Neural-network predictions for possibly hypothetical materials

La3MoO7 (No. 63) | ML-r2SCAN+U | predicted volume deformation potential of the minimum direct band gap 0.52 eV
AgSiBO4 (I-4) | ML-r2SCAN | predicted volume deformation potential of the minimum direct band gap -1.55 eV
Br3I6Th2Ti (No. 1) | ML-r2SCAN+rVV10 | predicted volume deformation potential of the minimum direct band gap 0.57 eV
BaHf4Ni3O12 (No. 204) | ML-r2SCAN | predicted volume deformation potential of the minimum direct band gap -1.15 eV
Ba3La6Y2Hf3O21 (R-3) | ML-r2SCAN | predicted volume deformation potential of the minimum direct band gap -1.21 eV
BaCa2Sb2 (P-3m1) | ML-r2SCAN+rVV10 | predicted volume deformation potential of the minimum direct band gap 0.96 eV
As2BeSr2 (No. 72) | ML-r2SCAN+rVV10 | predicted volume deformation potential of the minimum direct band gap 1.60 eV
Au4Cs2Ge3H2MgO15 (No. 2) | ML-r2SCAN | predicted volume deformation potential of the minimum direct band gap -0.38 eV
Mo5H7N3OS2 (P-1) | ML-r2SCAN+rVV10 | predicted volume deformation potential of the minimum direct band gap 0.59 eV
CaCe(BO3)2 (R-3) | ML-r2SCAN | predicted volume deformation potential of the minimum direct band gap -3.44 eV
As7Ca (No. 14) | ML-r2SCAN | predicted volume deformation potential of the minimum direct band gap 0.94 eV